# Properties predicted by machine learning for real and hypothetical materials

BaScTe2F [P4/mmm], calculated at 300 K / ML-r2SCAN / isotopically pure lattice thermal conductivity 3.3 W/(m K)
C11H12O3 [P21], carbon vacancy migration, ion charge: -1, path: the easiest / ML-r²SCAN+rVV10 on a learned potential's paths / migration barrier 0.93 eV